Compound; Space group; Case; Method; Remark; Result
Si₀.₇₅Ge₀.₁₂₅Sn₀.₁₂₅/Zn₀.₈₁₂₅Mg₀.₁₈₇₅S₀.₆₈₇₅Te₀.₃₁₂₅ heterostructure on a (001) GaAs substrate; -; -; ML-HSE06 + SOC; this method failed a lab check; valence band lineup (Si₀.₇₅Ge₀.₁₂₅Sn₀.₁₂₅ measured from Zn₀.₈₁₂₅Mg₀.₁₈₇₅S₀.₆₈₇₅Te₀.₃₁₂₅) 0.88 eV
Cu₄Zr₃Hf; Cm; -; ML-r2SCAN meta-GGA; -; bulk modulus 123 GPa
NbCr₂ in contact with α-Ga₂O₃ (0001); -; -; ML-r2SCAN meta-GGA; -; energy per unit interface area -1.66 J m⁻²
amorphous 31.7Sc₂O₃-37.4SiO₂-12.2Al₂O₃-18.7TiO₂ (mol%); -; -; an ML model of a learned potential; -; mass density ρ_m 3.23 g/cm3
BeSiAs₂P₂; C2/c; at 300 K; ML-r2SCAN meta-GGA; -; isotopically pure lattice thermal conductivity 47 W m⁻¹ K⁻¹
VSn₂Te₆; C2/m; -; ML-r²SCAN+rVV10; -; estimated band gap E_g 0.00 eV
InAlAs₂ with a Hf₀.₅Si₀.₅O₁.₄₅N₀.₃₆ overlayer; -; -; ML-r²SCAN with hybrid band edges; "a learned potential made the glass; this method failed a lab check"; conduction band offset (barrier for electrons) 2.09 eV
amorphous 25.4Ta₂O₅-35.2TeO₂-15.5Nb₂O₅-23.9TiO₂ (mol%); -; -; ML-r²SCAN with HSE06's shift; "a learned potential made the glass; this method failed a lab check"; estimated E_Tauc 3.99 eV